Machine-learning estimates for possibly hypothetical materials (not simulated directly):

| compound | space group | theory | remark | predicted band-gap energy [eV] |
|---|---|---|---|---|
| rhombohedral K2PtTe3O11 | R-3c | ML-r²SCAN+U | - | 1.11 |
| hexagonal La4Sc8As3S9 | P-6c2 | ML-r²SCAN+rVV10 | - | 0.00 |
| monoclinic RhTaO4 | P2 | ML-DFT (r2SCAN) | - | 1.13 |
| trigonal ZnNiFeScO5 | P3m1 | ML-r²SCAN+U | - | 1.74 |
| C8H9NS | P21/c | ML-DFT (r2SCAN) | - | 3.23 |
| Cs4NbSbS3 | R3m | ML-r²SCAN+rVV10 | - | 1.59 |
| Ba3NaCaSiGe4 | R3m | ML-r²SCAN+rVV10 | - | 0.00 |
| orthorhombic Ni2Cu3Si | Cmcm | ML-DFT (r2SCAN) | - | 0.00 |
| trigonal Cs3AuBi2Br9 | P-3m1 | ML-r²SCAN+U+rVV10 | - | 0.00 |
| orthorhombic GdSmO3 | Pnma | ML-r²SCAN+rVV10 | 4f levels left out | 4.56 |
| triclinic Na4CdFe2SnO8 | P1 | ML-DFT (r2SCAN) | - | 1.98 |
| orthorhombic LiCoGeO4 | Imma | ML-r²SCAN+U | - | 3.00 |
| trigonal La2Co2Zn3 | P-3m1 | ML-r²SCAN+rVV10 | - | 0.00 |
| tetragonal Ca2HfRh4As3 | P-4m2 | ML-DFT (r2SCAN) | - | 0.00 |
| orthorhombic V2NbMo5 | Pmm2 | ML-DFT (r2SCAN) | - | 0.00 |
| tetragonal AgGa4P3Se2 | P-4m2 | ML-r²SCAN+rVV10 | - | 0.86 |